Estimates for ideal, clean interfaces

At the surrogate r2SCAN+rVV10 level, P-3m1 MgI2(01-11) on F-43m GaAs(100) shows a work of separation of 0.37 J/m².
At the surrogate r2SCAN+rVV10 level, actinium(110) (Fm-3m) grown on gallium phosphide (110) (F-43m) (remark: this method failed a lab check: work of separation) shows a work of separation of 1.98 J/m².